Output of a DFT surrogate for real and hypothetical materials:

compound  space group  system  method  remark  result
F5 H14 N2 S4 Sc1  Ibam  -  ML-r²SCAN and r²SCAN+rVV10  -  static dielectric constant ε0 5.6
Cu₂ZnGeS₄(001) covered by P(010)  -  -  ML-r²SCAN+rVV10 with HSE06 band edges  -  valence band offset (P relative to Cu₂ZnGeS₄) 0.5 eV
Bi1 Np1 O6 Tl2  C2/c  Np_Bi + Bi_Np antisite pair, charge: 0  ML-r2SCAN meta-GGA  -  E_f (close antisite pair) 0.8 eV
Cd3 Mg1 Te4  Cmc2₁  -  ML-HSE06 hybrid DFT  -  enthalpy of formation -0.7 eV atom⁻¹
interface between Ir(001) and LaAlO₃(112̄0) (rhombohedral perovskite type)  -  -  ML-r²SCAN+rVV10  this method failed a lab check  ideal work of separation (W_sep) 1.8 J/m^2
HfPdSn(110) covered by hexagonal MoTe₂(0001)  -  -  ML-r²SCAN+rVV10 with HSE06 band edges  -  valence band offset (MoTe₂ relative to HfPdSn) -0.5 eV
Ge2 Os2 Th1  I4/mmm  -  ML-r2SCAN meta-GGA  -  bulk modulus K 179 GPa
Si0.03125Ge0.96875/Si0.40625Ge0.59375 on Si0.75Ge0.25(001)  -  -  ML-HSE06 with spin–orbit coupling  this method failed a lab check  valence band offset (Si₀.₀₃₁₂₅Ge₀.₉₆₈₇₅ relative to Si₀.₄₀₆₂₅Ge₀.₅₉₃₇₅) 0.4 eV